SiO2/HfO2 (amorphous, oxide dipole layer with Li/Sn = 75/25) | ML-r²SCAN (remark: a learned potential made the glass; this method failed a lab check; the HfO2 is largely crystalline) | ΔVth -0.705 V
amorphous SiO2/HfO2 with an oxide layer of 75% B and 25% Ac | ML-r²SCAN (remark: a learned potential made the glass; this method failed a lab check; the HfO2 is largely crystalline) | ΔVth -0.379 V